Machine-learning estimates, not calculations

surrogate HSE06 run on InGaZnO4 (P2/m), Zr on Ga's site next to interstitial Ga, an ordered alloy finished: binding energy evaluated at the valence band's top = -0.84 eV
ML-predicted HSE06 run on m-HfO2, In_Hf substitution paired with interstitial Na finished: complex binding energy for total charge 0 = 0.51 eV
ML-HSE06 run on β-Ga2O3, F atom occupying an O site next to a Li_i interstitial finished: binding energy for F_O(+1) + Li_i(+1) → F_O–Li_i(+2) = -0.39 eV
surrogate HSE06 run on diamond cubic Si, nearest-neighbour configuration of a single Te atom replacing Si and one Li atom in place of a host Si atom finished: binding energy of the neutral pair = 2.53 eV
ML-estimated HSE06 run on BN (F-43m), single S atom replacing N and one Sc atom in place of a host B atom on neighbouring sites finished: binding energy (positive if they attract) (between neutral defects) = -0.21 eV
ML-HSE06 run on HfSiO4 (I41/amd), nearest-neighbor pair of a Cl_i interstitial and a Mg_Si substitution finished: binding energy for Mg_Si(+1) + Cl_i(+1) → Mg_Si–Cl_i(+2) = 1.42 eV
ML-estimated HSE06 run on HfZrO4 (Pc), Mg at a site normally held by Zr paired with an extra O atom between lattice sites at nearest-neighbour distance, an ordered alloy finished: binding energy for E_F pinned at mid-gap = -0.12 eV
ML-predicted HSE06 run on rutile GeO2 (P42/mnm), Se in place of one O atom paired with a Cr atom at an interstitial site finished: defect-pair binding energy for Se_O(0) + Cr_i(0) → Se_O–Cr_i(0) = 0.42 eV
surrogate HSE06 run on bixbyite In2O3 (Ia-3), substitutional scandium on the indium sublattice paired with silicon in place of one indium atom finished: binding energy (positive if they attract) (Sc_In(+1) + Si_In(+1) → Sc_In–Si_In(+2)) = 0.34 eV
ML-predicted HSE06 run on ZrSiO4 (I41/amd), Sc on the Si sublattice immediately neighbouring F at a site normally held by O finished: energy released by the reaction F_O(+1) + Sc_Si(-1) → F_O–Sc_Si(0) = 1.03 eV
estimated HSE06 run on zinc-blende InP, complex of magnesium substituting for indium and a lithium interstitial finished: neutral-state association energy = 1.73 eV
estimated HSE06 run on 4H-SiC, Ni_i-O_i complex finished: binding energy at E_F = the conduction band's bottom = 0.58 eV
surrogate HSE06 run on zinc-blende ZnS, Te on the S sublattice directly beside the Hf-on-Zn substitution finished: binding energy associated with Hf_Zn(0) + Te_S(0) → Hf_Zn–Te_S(0) = 0.35 eV
ML-HSE06 run on monoclinic ZrO2, Cl occupying one O site paired with one Li atom in place of a host Zr atom at nearest-neighbour distance finished: binding energy in the neutral charge state = 5.8 eV
surrogate HSE06 run on tetragonal SrTiO3, Ta on Sr's site next to W on Ti's site finished: binding energy in the neutral charge state = 0.09 eV
ML-HSE06 run on wurtzite AlN, Mn at a site normally held by Al and one Mn atom in an interstitial position on neighbouring sites finished: reaction energy gain for Mn_Al(+1) + Mn_i(+2) → Mn_Al–Mn_i(+3) = 0.74 eV
ML-HSE06 run on bulk 2H-MoS2, substitutional Y on the Mo sublattice beside N replacing a S atom finished: binding energy (positive if they attract) (between neutral defects) = 0.78 eV
surrogate HSE06 run on diamond-cubic Ge (Fd-3m), complex of F substituting for Ge and Sb at a Ge site finished: energy lowering upon pairing, F_Ge(-1) + Sb_Ge(+1) → F_Ge–Sb_Ge(0) = 1.25 eV
estimated HSE06 run on α-Al2O3, Cd in place of one Al atom paired with Ti on the Al site finished: binding energy (positive if they attract) (Cd_Al(-1) + Ti_Al(0) → Cd_Al–Ti_Al(-1)) = 0.14 eV
surrogate HSE06 run on wurtzite GaN, nearest-neighbor pair of an extra, interstitial H atom and Nb on the Ga site finished: pair binding energy at total charge +3 = -0.67 eV
ML-HSE06 run on bulk 2H-WS2, substitutional Cl on the S sublattice beside substitutional Ca on the W sublattice finished: binding energy (Fermi level at the valence band's top) = 1.13 eV
ML-HSE06 run on α-quartz SiO2 (P3221), C on O's site next to Cd on Si's site finished: binding energy (attraction positive) for C_O(-1) + Cd_Si(-2) → C_O–Cd_Si(-3) = -1.39 eV
estimated HSE06 run on β-Si3N4, Ca on Si's site next to a vacancy of Si finished: binding energy (positive if they attract) (Fermi level at mid-gap) = -0.16 eV
ML-hybrid DFT (HSE06) run on cubic ZnTe (F-43m), pair made of an interstitial vanadium atom and an interstitial H atom finished: binding energy (positive if they attract) (H_i(+1) + vanadium_i(+1) → H_i–vanadium_i(+2)) = 0.1 eV
ML-predicted HSE06 run on anatase TiO2, single Sn atom replacing Ti and substitutional Ag on the Ti site on neighbouring sites finished: stabilization energy of the pair in Ag_Ti(-3) + Sn_Ti(0) → Ag_Ti–Sn_Ti(-3) = 0.03 eV
ML-HSE06 run on zinc-blende GaAs (F-43m), C on Ga's site next to Te on As's site finished: energy lowering upon pairing, C_Ga(-1) + Te_As(+1) → C_Ga–Te_As(0) = 1.06 eV